Machine-learning estimates for known or invented materials (not calculations)

crystal	symmetry	case	functional	remark	result
K$_2$Y$_2$CuTe$_3$PbO$_{13}$	P$\bar{1}$	-	ML-HSE06 hybrid DFT	-	ε$_{inf}$ 3.72
CoP$_2$O$_6$	P$\bar{3}$1m	at 300 K	ML-r2SCAN+U	-	isotopically pure lattice thermal conductivity 19.8 W/(m·K)
Ba2La2NiTe2O12	R-3	-	ML-r2SCAN+U	-	electron effective mass m* 1.50 m_e
K$_6$OBr$_4$	R$\bar{3}$c	-	ML-HSE06 hybrid DFT	-	ε$_{inf}$ 2.49
a-Ge$_{0.31}$Te$_{0.31}$As$_{0.28}$Si$_{0.1}$	-	-	an ML model of a learned potential	-	density 4.91 g/cm^3
C$_{12}$H$_{17}$NO$_3$S (010)	P$\bar{1}$	-	an ML model of the study of adsorption in HSE06 (starting from r2SCAN's structures)	-	CO adsorption energy (HSE06) -0.03 eV
Zn3(PO4)2	P42mc	-	ML-r2SCAN meta-GGA	-	hole eff. mass 3.07 m_e
Rh$_4$FeCuS$_8$	F$\bar{4}$3m	Se interstitial ($\mathrm{Se_{i}}$)	an ML model of the study of a defect (r2SCAN+rVV10, against HSE06's band edges)	further charges may be stable	E$_{form}$ (mid-gap Fermi level, growth conditions favoring the defect) 2.91 eV
Pmn21 Cu3AsS4(010) on I-42d CuGaS2(101)	-	-	ML-r2SCAN+rVV10 with HSE06 band edges	-	valence band offset (Cu$_3$AsS$_4$ relative to CuGaS$_2$) 0.28 eV
a-Se$_{0.69}$Sn$_{0.21}$Sb$_{0.1}$	-	-	ML-r2SCAN with HSE06's shift	a learned potential made the glass; this method failed a lab check	predicted optical gap E$_{opt}$ from Tauc extrapolation 1.14 eV
WTc2Ru5	Amm2	-	ML-r2SCAN meta-GGA	-	shear modulus of elasticity 184 GPa
NaYS$_2$O$_8$	C2/m	-	ML-DFT (PBEsol)	-	ε(0) 8.0
ZnZr$_4$AsC$_2$	P3	-	ML-r2SCAN meta-GGA	-	Drude plasma frequency 2.51 eV
Pd$_3$Bi$_3$O$_{11}$	Pn$\bar{3}$	-	ML-r2SCAN meta-GGA	-	shear modulus of elasticity 68 GPa
a-Te$_{0.72}$Nb$_{0.19}$S$_{0.09}$	-	-	ML-r2SCAN meta-GGA	a learned potential made the glass	static relative permittivity 27.9
Sr5As2	C2/c	-	ML-r2SCAN meta-GGA	without LO-TO splitting	highest optical phonon frequency at Γ 160 cm^-1